Rough figures, taken from calculations and perturbed at random

crystal	space group	system	functional	binding energy Eb for N(O)⁻ + Ta(Hf)⁰ -> (N(O)-Ta(Hf))⁻ (energy released on pairing) [eV]
monoclinic HfO2	P21/c	N on O's site next to Ta on Hf's site	approximate DFT-HSE06	0.12